ML-r2SCAN predicts that the cubic CaTiO3 (211) surface [Pm-3m, no. 221] has an ionization energy of 6.61 eV.

ML-HSE06 predicts that KCo2AgRh2F12 [Cm] has a high-frequency relative permittivity of 2.66.